Neural-network predictions for possibly hypothetical materials (not first-principles results)

ML-r2SCAN run on monoclinic La3CuO2S3 (C2) finished: high-frequency dielectric constant = 6.65